Estimated by a model fitted to DFT

Formula & Functional & Remark & Interfacial work of separation [J/m²] \\
\hline
Im-3m Mo(110) on I41/amd YSi2(103) & ML-predicted r2SCAN+rVV10 & - & 3.6 \\
CsO(010) deposited on CaO$_2$H$_2$(0001) & ML-predicted r2SCAN+rVV10 & - & 0.4 \\
Rh(001) on ZnTiO3(10−14) (ilmenite structure) & ML-predicted r2SCAN+rVV10 & this method failed a lab check: a work of adhesion's change between two substrates & 1.6 \\
SrMg$_2$Bi$_2$(0001) deposited on hexagonal CdSe(0001)A & ML-predicted r2SCAN+rVV10 & - & 1 \\
Pd(111)/N-terminated antiperovskite-type Ti$_3$AlN(111) & ML-predicted r2SCAN+rVV10 & this method has passed no lab check, and failed one on pairs that react & 3.7 \\
ZrGe(110) deposited on ThRh$_3$(100) & ML-predicted r2SCAN+rVV10 & - & 4.2 \\
Pna21 BiInO3(100) on Pnma LaLuO3(100) & ML-predicted r2SCAN+rVV10 & - & 2.5 \\
TmTl(110) deposited on ScTaO$_4$(010) & ML-predicted r2SCAN+rVV10 & this method failed a lab check: work of separation & 1.6 \\